Approximate values from a learned model for known or invented materials (not first-principles results).

* amorphous boron tantalum germanium oxide (Ta/(B+Ta+Ge) = 0.11, Ge/(B+Ta+Ge) = 0.09): ML-DFT (r2SCAN) (remark: a learned potential made the glass) εs 4.93
* Mo3(AsO4)4(O2)2 (space group P-1), (010) surface, from the bulk band edges: ML-DFT (r2SCAN) valence band maximum below the vacuum level 9.12 eV
* monolayer GaTe on Ta2Se: ML-r²SCAN+rVV10 with HSE06 band edges (remark: this method failed a lab check) n-type Schottky barrier height 0.37 eV
* amorphous Si–Sb–Te–Se–S (16 at.% Si, 13 at.% Sb, 29 at.% Te, 18 at.% Se and 24 at.% S): ML-hybrid DFT (HSE06) (remark: a learned potential made the glass) estimated Eg excluding tail states 1.96 eV